Neural-network predictions (not calculations):

[ML-r²SCAN+U+rVV10] Na3MnTlCoCl10 [I-4]: estimated least direct gap = 0.72 eV
[ML-DFT-r2SCAN] Ba2ZnBN3 [P-1]: estimated least direct gap = 1.89 eV
[ML-DFT-r2SCAN] CdZr4(AsO4)6 [R-3]: estimated least direct gap = 4.95 eV
[ML-DFT-HSE06] Ba3Cr2HfO9 [C2]: estimated least direct gap = 2.39 eV
[ML-DFT-HSE06] Bi2InCrO6 [P2_1/c]: estimated least direct gap = 3.47 eV
[ML-DFT-HSE06] SrY2O4 [Fd-3m]: estimated least direct gap = 5.42 eV
[ML-DFT-HSE06] Fr5Tl2Cl8 [I222]: estimated least direct gap = 1.21 eV
[ML-DFT-r2SCAN] NaZnAlS3 [Pmn2_1]: estimated least direct gap = 3.41 eV
[ML-DFT-HSE06] CaBiMgSbO6 [P21]: estimated least direct gap = 4.43 eV
[ML-HSE06+D3] Mg2ZnSe2Te [Cmc2_1]: estimated least direct gap = 3.10 eV
[ML-r²SCAN+U] Sr2ZnF6 [P-3]: estimated least direct gap = 6.46 eV
[ML-DFT-r2SCAN] Ag2PInS4 [P2/c]: estimated least direct gap = 1.45 eV
[ML-DFT-r2SCAN] RbLi2(IO3)3 [P2_1/c]: estimated least direct gap = 4.31 eV
[ML-HSEsol] KPaS3 [Pm-3m]: estimated least direct gap = 2.11 eV
[ML-DFT-r2SCAN] AsGaO2S [P4mm]: estimated least direct gap = 2.95 eV
[ML-HSEsol] Mg4P2Te [Fd-3m]: estimated least direct gap = 2.30 eV
[ML-DFT-r2SCAN] Al6Ga2Si4S3O [P1]: estimated least direct gap = 1.30 eV
[ML-DFT-HSE06] Li2CoO3 [C2/m]: estimated least direct gap = 2.79 eV
[ML-DFT-r2SCAN] Nd8Sn4P2BrClO16 [R3m] (remark: 4f levels left out): estimated least direct gap = 2.23 eV
[ML-DFT-r2SCAN] Ga4Al2O9 [P-3c1]: estimated least direct gap = 4.57 eV
[ML-DFT-HSE06] Ca5Y2O8 [Immm]: estimated least direct gap = 5.26 eV
[ML-HSE06+D3] CsRbTl2Te4 [Pccm]: estimated least direct gap = 1.22 eV
[ML-DFT-HSE06] CaZn2Sc2O6 [C2/c]: estimated least direct gap = 4.76 eV
[ML-DFT-r2SCAN] ordered In0.2Al0.8P [R-3c]: estimated least direct gap = 2.00 eV
[ML-DFT-r2SCAN] Ra3La6BeCl24F2 [C2/m]: estimated least direct gap = 4.59 eV
[ML-r²SCAN+U] CuCo2O4 [I4_1/amd]: estimated least direct gap = 1.02 eV
[ML-DFT-HSE06] SrLi2SiSe4 [I222]: estimated least direct gap = 2.81 eV
[ML-r²SCAN+rVV10] U2Se3S [C2/m]: estimated least direct gap = 0.32 eV
[ML-DFT-HSE06] Sr2YSeCl5 [P-3m1]: estimated least direct gap = 4.34 eV
[ML-r²SCAN+U] Cs3VSF5 [I4mm]: estimated least direct gap = 1.72 eV
[ML-DFT-HSE06] N10H16O4S2 [P-1]: estimated least direct gap = 5.14 eV
[ML-DFT-HSE06] MgB2S4 [P2_1/c]: estimated least direct gap = 3.99 eV